Estimates, from a fitted model

# ML-estimated enthalpy of formation [eV/atom]; ML-estimated room-temperature thermal conductivity [W/m·K]; ML-estimated Debye temperature [kelvin]; ML-estimated volume modulus [GPa]; ML-estimated melting point [K]
KAgTe, -0.70, 1.03, 172, 26, 1091
Tm$_2$GeO$_5$, -3.3, 3.78, 384, 100, 2142
Ba$_{0.77}$Sr$_{0.23}$LiF$_3$ [Pm$\bar{3}$m, #221], -3.8, 2.25, 406, 72, 1173
ZrCu$_2$, -0.17, 21.8, 307, 120, 1314
In$_2$Cu, -0.08, 108, 227, 73, 692
MgNiCr$_4$O$_8$, -2.4, 7.5, 601, 200, 2298
Cs2SCl6, -1.2, 0.67, 149, 13, 765
HfCu$_{4.37}$Ag$_{0.63}$, -0.13, 19.9, 303, 150, 1333
ScAl$_3$Ag$_{10}$S$_{11}$, -0.67, 0.327, 207, 56, 1181
CeSi$_2$O$_6$, -3.3, 5.7, 470, 90, 1592
SbS, -0.27, 1.44, 202, 27, 866
Sc$_3$W$_2$Cl$_{21}$, -1.6, 1.22, 162, 11, 507
Dy$_2$Ho$_4$Ti$_4$O$_{17}$, -3.7, 1.70, 477, 180, 2153
Ho3FeO6, -3.4, 4.16, 422, 160, 2212
beryllium arsenide, -0.28, 16.2, 495, 80, 1766
K$_4$MoO$_5$, -2.0, 1.55, 284, 36, 1112
TlFeSb$_2$, -0.04, 4.61, 190, 49, 894
In2W, 0.17, 12.1, 240, 110, 1390
diiodine trioxide [P2$_1$2$_1$2$_1$, #19], -0.37, 1.81, 201, 25, 595
NaInS2O6, -1.6, 1.98, 310, 34, 873
GeH$_6$O$_5$, -1.3, 2.30, 407, 30, 552
Na$_2$CuF$_6$ [Fm$\bar{3}$m, #225], -2.1, 2.40, 304, 35, 745
PCo$_3$, -0.40, 3.55, 426, 200, 1380
Fe1.091B1.8126Sc0.0954O4, -2.4, 6.8, 717, 180, 1572